Estimates, from a fitted model

Columns: ML-estimated incompressibility [gigapascals]; ML-estimated melting point [K]; ML-estimated enthalpy of formation [eV/atom]
SrC0.8Si0.2O3: 65 1400 -2.7
Co0.832N0.5Sb1.5: 130 1100 -0.08
Cr3Sn4: 71 1100 -0.02
Y0.1803La0.6037Lu0.196Bi0.02VO4: 110 1800 -3.1
Al4Er (space group P4/mbm, tetragonal): 80 1400 -0.33
Ba3MoNb0.4Ta0.6O8.5: 72 1700 -3.0
Ag0.8Bi0.2: 77 840 0.04
Ga2Co3WO9 (space group Pm-3m, cubic): 180 1600 -1.8